Machine-learning estimates for possibly hypothetical materials

Task: estimate the ML-DFT-r2SCAN result for a-C54Si46 (ρ = 2.815 g/cm³) (remark: a learned potential made the glass).
Answer: static k value 13

Task: estimate the ML-DFT-r2SCAN result for amorphous Hf71U29 oxide (remark: a learned potential made the glass).
Answer: static k value 18